Values estimated by a neural network for materials that may not exist

monoclinic PtAg₄Au₇ (C2/m) by ML-r²SCAN → plasma frequency 6.75 eV
tetragonal La₅ZnSn₂ (I4/mcm) by ML-r²SCAN → formation energy -0.60 eV/atom
Ti₃Cu₄ on diamond(111) by ML-r²SCAN → interface energy 2.18 J/m²
orthorhombic CaTaNbBi₂O₉ (Cmc2₁) by ML-r²SCAN → mean lattice thermal conductivity with one isotope of each element at 300 K by the Boltzmann equation in r2SCAN 1.44 W/(m K)
Ag2HgSiSe2S2 (Fmm2) by ML-r²SCAN+rVV10 (remark: without LO-TO splitting) → highest zone-center phonon frequency 481 cm-1
Ba2Au2Hf3 (C2/m) by ML-r²SCAN → shear modulus 20.8 GPa
cubic Hf₂OsGa (Fm-3m) by ML-GGA-PBEsol → shear modulus 36.6 GPa
TiN(001) on Pb-ended PbTiO3(100) (tetragonal perovskite structure) by ML-r²SCAN+rVV10 with HSE06 band edges → electron barrier 0.48 eV
rhombohedral La₂MgSiO₆ (R-3), neutral O monovacancy, O-rich limit by ML-r²SCAN → formation energy 6.71 eV
a-Si₀.₃₉Ta₀.₂₅B₀.₂₅Zr₀.₁₁O₀.₅₉₈N₀.₉₃₅ by ML-r²SCAN with HSE06's shift (remark: a learned potential made the glass; this method failed a lab check) → estimated Tauc gap 3.39 eV
monoclinic KAl₂GeAs (P2₁/c) by ML-r²SCAN+rVV10 → mean lattice thermal conductivity with one isotope of each element at 300 K by the Boltzmann equation in r2SCAN 5.5 W/(m K)
CaHfO3/PbZr0.5Ti0.5O3 on SrZr0.25Ti0.75O3(001) by an ML model of a dielectric-dependent hybrid with spin–orbit coupling (remark: this method failed a lab check) → hole barrier from the first layer into the second -1.36 eV
amorphous SiO₂/HfO₂ with a mixed-oxide dipole layer (75% Zr, 25% Ti) by ML-r²SCAN (remark: a learned potential made the glass; this method failed a lab check; the HfO2 is largely crystalline) → threshold shift -0.063 V
trigonal Hf₁₀Ge₇ (P-31m) by ML-r²SCAN → bulk modulus 141 GPa
crystalline WAlC₂ gate on amorphous SiO₂ by ML-r²SCAN (remark: a learned potential made the glass) → unrelaxed work of separation 0.99 J/m²
C2/m Ga₄GeO₈(001) on a Pnnm InS(100) substrate by ML-r²SCAN+rVV10 with HSE06 band edges → valence offset (film less substrate) -2.02 eV
cubic Li₂RhIn (F-43m) by ML-r²SCAN → plasma frequency 6.45 eV
monoclinic RbNaSb₈H₆O₂₄ (C2) by ML-r²SCAN → mean electron effective mass 0.40 m_e
B2 PrMg by ML-r²SCAN → phonon-limited resistivity at 300 K 57 μΩ cm
monoclinic As₂O₅ (Cm), O self-interstitial, in the growth regime where the defect forms most readily by ML-r²SCAN with HSE06 band edges (remark: further charges may be stable) → formation energy with Fermi level in mid gap 2.86 eV
(011) orthorhombic ordered Ge₀.₅Si₀.₅O₂ surface (C222₁) by ML-r²SCAN → surface energy 1.33 J/m2
amorphous Ti₀.₉Ga₀.₁O₁.₆₇N₀.₁₉/4H-SiC interface by ML-r²SCAN with hybrid band edges (remark: a learned potential made the glass; this method failed a lab check) → electron barrier -0.55 eV
olivine-type Mg₂SiSe₄, Se-on-Si antisite defect by ML-HSE06 (remark: further charges may be stable) → transition level above valence band (0/-1) 1.82 eV
Ta(110) deposited on PbO(001) by ML-r²SCAN+rVV10 (remark: this method failed a lab check) → work of separation 1.00 J/m²
tetragonal Zr₂Ni (I4/mmm) by ML-r²SCAN → mean linear thermal expansion at 300 K 9.0 ppm/K
cubic Ca₃SnO (Pm-3m), F-on-O substitution by an ML model of the study of a defect (r²SCAN, against HSE06's band edges) (remark: further charges may be stable) → defect's formation energy in mid-gap, under the growth that favours it 0.30 eV
orthorhombic Hf₃VCr₈C₈ (Cmcm) by ML-r²SCAN → mean linear thermal expansion at 300 K 5.9 ppm/K
Pb(001) deposited on Pd-terminated PdCoO₂(0001) by ML-r²SCAN+rVV10 (remark: this method failed a lab check) → work of separation 3.19 J/m²
SmLaO3 (Pnma) by ML-r²SCAN (remark: without LO-TO splitting) → highest zone-center phonon frequency 589 cm-1
Sn5O(AsO4)6 (R-3) by ML-HSE06 → estimated band gap 4.24 eV
a-Ge₁₄Si₁₂As₃₄Se₅S₃₅ by ML-HSE06 (remark: a learned potential made the glass) → estimated gap without tail states 2.23 eV
monoclinic MgMoSe₄ (C2/m) by ML-HSE06 → estimated band gap 0.04 eV